Surrogate-model predictions

Task: estimate the estimated r²SCAN+rVV10 result for CaAg(111) deposited on Ba<sub>2</sub>PCl(01-12) (remark: this method failed a lab check: work of separation).
Answer: work of separation 0.6 J/m²

Q: What does estimated r²SCAN+rVV10 give for Sc<sub>2</sub>C(01-11) deposited on Ra(100)?
A: The work of separation is 0.8 J/m².

Task: estimate the estimated r²SCAN+rVV10 result for P-6m2 WC(10-10) on Pm-3m YMg(100).
Answer: work of separation 3.9 J/m²

Q: What does estimated r²SCAN+rVV10 give for Pm-3m SrHg(110) on R-3m CuRhO2(10-14) (remark: this method failed a lab check: work of separation)?
A: The work of separation is 3.1 J/m².